Neither calculated nor measured, every value below is a machine-learned model's estimate of what the named method would find. Some random noise has been added.

At the estimated HSE06 level, the binding energy for Si (Fd-3m) containing the Sc-on-Si substitution and a single Sn atom replacing Si as nearest neighbours (remark: all defects neutral) is 0.50 eV.
The pair binding energy (energy of the isolated neutral defects minus that of the neutral pair) that estimated HSE06 assigns to a substitutional Se atom in the first coordination shell of substitutional Al on the Ge site in germanium is about 1.5 eV.
Estimated interstitial detachment energy (cost of moving the added interstitial far from the cluster, all species neutral) for a single Zn interstitial trapped by a vacancy with four Se on neighbouring lattice sites in Si (Fd-3m) (estimated HSE06): 0.9 eV.
For reference, the estimated HSE06 total binding energy (energy released on assembling the neutral cluster from isolated neutral defects) for a vacancy with three Al and one Sn on neighbouring lattice sites in germanium is 1.9 eV.
What does estimated HSE06 give for the defect-defect binding energy of interstitial Pt in the first coordination shell of substitutional Ni on the Ge site in SiGe, ordered as zinc blende (the real alloy is random) (remark: all defects neutral)? 1.7 eV.
At the estimated HSE06 level, the neutral binding energy (referenced to the two isolated neutral defects, positive if pairing is favoured) for As occupying one Si site immediately neighbouring one Cu atom in place of a host Si atom in SiGe, ordered as zinc blende (the real alloy is random) is about 1.0 eV.
Our estimated HSE06 estimate of the interstitial-to-cluster binding energy for a single O interstitial added to a monovacancy with four Sn substituted in its first shell in germanium (remark: all defects neutral) is 1.76 eV.
We report the estimated HSE06 pair stabilization energy (energy saved by combining two neutral defects into a neutral complex) for a complex of the O-on-Si substitution and substitutional Mo on the Si site at nearest-neighbour separation in silicon as about 2.0 eV.
